Approximate values: calculated results with some random noise added.

For potassium in hexagonal close-packed cobalt at 800 K, the intergranular segregation free energy expected from approximate r²SCAN is -1.65 eV.
With the approximate r²SCAN functional, the intergranular segregation free energy for nickel in silver at 800 K works out to -0.08 eV.
What does approximate r²SCAN give for the intergranular segregation free energy of gold in titanium at 850 K? -0.17 eV.
Approximate r²SCAN | cadmium in gold at 850 K | intergranular segregation free energy | -0.21 eV
Checked the approximate r²SCAN intergranular segregation free energy for aluminum in palladium at 800 K and got about -0.3 eV.
According to approximate r²SCAN, the intergranular segregation free energy for aluminum in tantalum at 800 K equals about -0.8 eV.
The approximate r²SCAN functional places the intergranular segregation free energy for phosphorus in titanium at 600 K at -0.6 eV.
The approximate r²SCAN prediction for the intergranular segregation free energy of rhenium in ruthenium at 800 K is 0.07 eV.
